ML-r2SCAN+D3 predicts that amorphous GeAsSbSe (atomic ratio Ge:As:Sb:Se = 8:20:21:51) (remark: a learned potential made the glass) has a formation energy of -0.09 eV atom⁻¹.

ML-r2SCAN+D3 gives amorphous As26Ga9Se65 (remark: a learned potential made the glass) a formation energy of -0.13 eV atom⁻¹.

ML-DFT-r2SCAN gives amorphous Si–Al–O–N (21.7 at.% Si, 17.8 at.% Al, 41.1 at.% O and 19.4 at.% N) (remark: a learned potential made the glass) a formation energy of -2.32 eV atom⁻¹.

ML-r2SCAN+D3 gives amorphous GaTeS (atomic ratio Ga:Te:S = 14:7:79) (remark: a learned potential made the glass) a formation energy of -0.15 eV atom⁻¹.

ML-DFT-r2SCAN gives amorphous Si–Al–O–N (26 at.% Si, 12.2 at.% Al, 44.5 at.% O and 17.3 at.% N) (remark: a learned potential made the glass) a formation energy of -2.37 eV atom⁻¹.

ML-DFT-r2SCAN gives amorphous Si–Mg–O–N (29.8 at.% Si, 7.5 at.% Mg, 53.9 at.% O and 8.8 at.% N) (remark: a learned potential made the glass) a formation energy of -2.60 eV atom⁻¹.

ML-r2SCAN+D3 predicts that amorphous As48Sb10Se42 (remark: a learned potential made the glass) has a formation energy of 0.00 eV atom⁻¹.

ML-r2SCAN+D3 gives amorphous GeSiSe (atomic ratio Ge:Si:Se = 21:21:58) (remark: a learned potential made the glass) a formation energy of -0.26 eV atom⁻¹.

ML-r2SCAN+D3 predicts that amorphous GeAsS (atomic ratio Ge:As:S = 25:6:69) (remark: a learned potential made the glass) has a formation energy of -0.21 eV atom⁻¹.

ML-DFT-r2SCAN gives amorphous Si18.2Sc18.2O63.6 (remark: a learned potential made the glass) a formation energy of -3.27 eV atom⁻¹.

ML-DFT-r2SCAN predicts that amorphous Al20.7La8.7Si4.9Ta3.4O62.3 (remark: a learned potential made the glass) has a formation energy of -3.26 eV atom⁻¹.

ML-DFT-r2SCAN gives amorphous Si–Sr–O–N (32.1 at.% Si, 5.7 at.% Sr, 47.3 at.% O and 14.9 at.% N) (remark: a learned potential made the glass) a formation energy of -2.47 eV atom⁻¹.